NaO7P2Y [P21, #4] | ML-r²SCAN | highest zone-center longitudinal optical phonon frequency: 1243 cm-1
SrIn2GeO6 [P2/m] | ML-r2SCAN+U | highest zone-center longitudinal optical phonon frequency: 779 cm-1
B2HInO5 [P31, #144] | ML-r²SCAN | highest zone-center longitudinal optical phonon frequency: 3239 cm-1
F10I6Rb6Sn5 [C2/m, #12] | ML-r2SCAN+rVV10 | highest zone-center longitudinal optical phonon frequency: 482 cm-1
Ag2As3NaO18Te3 [P21, #4] | ML-r²SCAN | highest zone-center longitudinal optical phonon frequency: 886 cm-1
Ag2PuSe4Tl2 [R-3, #148] | ML-r2SCAN+rVV10 | highest zone-center longitudinal optical phonon frequency: 189 cm-1
La2Zn2SbPO2 [P4mm] | ML-r²SCAN | highest zone-center longitudinal optical phonon frequency: 500 cm-1
RbS3Sb [P1, #1] | ML-r2SCAN+rVV10 | highest zone-center longitudinal optical phonon frequency: 424 cm-1